Surrogate-model predictions

## silicon, interstitial Cr diffusion, neutral charge state
ML-estimated r²SCAN results
migration barrier: 0.85 eV

## cubic indium sesquioxide, Ga–Fe defect pair (Ga_In–Fe_In)
ML-predicted HSE results
remark: shallow levels aren't counted
acceptor ionization energy (0/−): 2.5 eV

## monoclinic zirconium oxide, Cr–Si defect pair (Crᵢ–Si_Zr)
ML-HSE results
complex binding energy (energy released on pairing) for Si_Zr′ + Crᵢ′ ⇌ (Si_Zr-Crᵢ)′′: 1.31 eV

## monoclinic hafnium dioxide (P2₁/c, monoclinic), Co–W defect pair (Coᵢ–W_Hf)
ML-HSE results
complex binding energy (energy released on pairing) for neutral pair from neutral constituents: 0.44 eV

## rhombohedral lanthanum aluminum oxide, interstitial Cl diffusion, 3+ charge state
estimated r²SCAN results
migration barrier: 2.02 eV

## SiC (P63mc), W migration by the interstitial mechanism, 4H, charge +2
ML-HSE results
migration barrier: 2.72 eV

## wurtzite beryllia, Te–Na defect pair (Te_O–Na_Be)
estimated HSE results
complex binding energy (energy released on pairing) for Na_Be′ + Te_O× ⇌ (Na_Be-Te_O)′: 0.63 eV

## wurtzite AlN (P63mc), Re on Al's site next to interstitial H
ML-predicted HSE results
complex binding energy (energy released on pairing) for Re_Al× + Hᵢ′ ⇌ (Re_Al-Hᵢ)′: 0.8 eV

## anatase titania (I4₁/amd, tetragonal), La–Ca defect pair (La_Ti–Ca_Ti)
estimated HSE results
remark: shallow levels aren't counted
acceptor ionization energy (0/−): 1.09 eV

## platinum, Va_Pt-mediated Cd_Pt diffusion
ML-predicted r²SCAN results
migration barrier: 1.52 eV

## gallium(III) nitride, Fe–B defect pair (Feᵢ–B_Ga)
ML-estimated HSE results
complex binding energy (energy released on pairing) for B_Ga× + Feᵢ• ⇌ (B_Ga-Feᵢ)•: 0.83 eV

## β-gallia (C2/m, monoclinic), Li–Ba defect pair (Liᵢ–Ba_Ga)
estimated HSE results
complex binding energy (energy released on pairing) for Fermi level at the host's own trapped hole's level: -0.28 eV

## β-Si3N4 (P63/m), La on Si's site next to Te on N's site
ML-predicted HSE results
remark: shallow levels aren't counted
(+/0) charge transition level above the VBM: 1.5 eV

## cubic diamond (carbon), S–Pd defect pair (S_C–Pd_C)
ML-HSE results
complex binding energy (energy released on pairing) for neutral pair from neutral constituents: 5.07 eV

## alpha-quartz silicon dioxide (P3₂21, trigonal), Zn–N defect pair (Zn_Si–N_O)
ML-estimated HSE results
complex binding energy (energy released on pairing) for N_O× + Zn_Si′′ ⇌ (N_O-Zn_Si)′′: 0.02 eV

## rutile stannic oxide, interstitial Zr diffusion, 3+ charge state
surrogate r²SCAN results
migration barrier: 1.17 eV